Ti2TaC (space group P21/m)
functional: ML-r2SCAN
zero-point vibrational energy: 54.9 meV/atom